Machine-learning estimates, not calculations

At the ML-r2SCAN+rVV10 level, K2S(111) covered by HoHg(111) (remark: this method failed a lab check: work of separation) shows a work of separation of 1.01 J/m².

At the ML-r2SCAN+rVV10 level, Ni(001) in contact with MnP-type NiSi(210) (remark: this method has passed no lab check, and failed one on pairs that react) shows a work of separation of 4.16 J/m².

According to ML-r2SCAN+rVV10, SrCN2(01-12) covered by TiRu(100) (remark: this method failed a lab check: work of separation) has a work of separation of 1.23 J/m².

According to ML-r2SCAN+rVV10, P-3m1 Ta2C(01-11) on Pnma Co2Si(001) has a work of separation of 4.01 J/m².

At the ML-r2SCAN+rVV10 level, K2Pt(110) covered by PrAlO3(11-20) shows a work of separation of 1.09 J/m².

According to ML-r2SCAN+rVV10, R-3m LiPb(11-20) on Pnma MoGe2(001) has a work of separation of 1.87 J/m².

According to ML-r2SCAN+rVV10, HfTe2(0001) covered by tetragonal MoO2(001) has a work of separation of 0.76 J/m².

According to ML-r2SCAN+rVV10, rhombohedral InSe(0001) covered by Ge(100) has a work of separation of 0.36 J/m².

According to ML-r2SCAN+rVV10, P6/mmm ThNi2(0001) on Fm-3m Al(100) has a work of separation of 4.28 J/m².

At the ML-r2SCAN+rVV10 level, hexagonal GaN(10-10) covered by Pd7Se4(110) (remark: this method failed a lab check: work of separation) shows a work of separation of 1.68 J/m².

According to ML-r2SCAN+rVV10, Ca(001) in contact with zircon-type ZrSiO4(101) (remark: this method failed a lab check: a work of adhesion's change between two substrates) has a work of separation of 1.65 J/m².

According to ML-r2SCAN+rVV10, TaN(11-20) (P-6m2) covered by Th(110) has a work of separation of 4.06 J/m².